Machine-learning estimates, not calculations

crystal  theory  remark  result
YPo(100) [Fm3̄m]/ZrSi₂(010) [Cmcm] junction  ML-estimated r²SCAN+rVV10  -  work of separation per unit area 2.18 J/m2
La(001)/Si₃N₄(101̄0) (β-silicon nitride type)  ML-estimated r²SCAN+rVV10  this method failed its lab check  interface separation energy 2.24 J/m2
Pd₇Se₂(101̄) [P2₁/c]/ZnGa₂S₄(100) [I4̄] junction  ML-estimated r²SCAN+rVV10  this method failed a lab check: work of separation  work of separation per unit area 1.44 J/m2
Cu₃Au(111) [Pm3̄m]/Mo(111) [Im3̄m] junction  ML-estimated r²SCAN+rVV10  -  work of separation per unit area 3.52 J/m2
ZrTe₃(001) [P2₁/m]/Cu₂CdSnS₄(001) [I4̄2m] junction  ML-estimated r²SCAN+rVV10  this method failed a lab check: work of separation  work of separation per unit area 0.37 J/m2
Ti(0001)/B-type pentoxide-type Ta₂O₅(111)  ML-estimated r²SCAN+rVV10  this method failed a lab check: a work of adhesion's change between two substrates  interface separation energy 3.2 J/m2
P213 CoSi(100) on Cmc21 WP2(021)  ML-estimated r²SCAN+rVV10  -  work of separation per unit area 2.09 J/m2
TiAlN₂(001) [P4/mmm] [rock salt (100)]/Th(100) [Fm3̄m] junction  ML-estimated r²SCAN+rVV10  -  work of separation per unit area 1.87 J/m2